Estimates, from a fitted model

# ML-estimated S-wave velocity [km/s]; ML-estimated highest phonon frequency [cm⁻¹]; ML-estimated shear modulus [GPa]; ML-estimated melting point T_m [K]
sodium rubidium cobalt iodide Na₃Rb₄Co₂I₁₁: 1.17 190 5.2 679
NaFe1.966Co0.034As2: 2.03 287 22.2 1177
manganese germanide Mn₆Ge: 3.01 300 67 1375
Zr₃GeC₂ [P6₃/mmc]: 4.19 603 116 2670
Tb₀.₉₈Nd₀.₀₂ intermetallic: 1.68 122 22.1 1554
BrCl: 1.27 414 4.62 219
beryllium copper oxide BeCuO₂: 3.88 846 72 1788
Ti₂AlC₀.₄₉N₀.₅₁: 5.4 652 122 2360
CuGeO2: 2.74 810 38.1 1180
ErMoFe intermetallic: 2.13 277 44.0 1537
HfMoNi intermetallic: 2.50 318 72 1913
scandium bromide ScBr₃: 1.66 283 10.0 1009
neodymium nickel antimonide NdNiSb: 2.28 197 40.4 1587
Si₀.₄₂Ge₀.₅₈: 3.71 449 59 1260
rhodium selenide Rh₂Se [Fd3̄m]: 2.28 282 53 1420
Ti4NbGaC4: 4.89 712 137 2560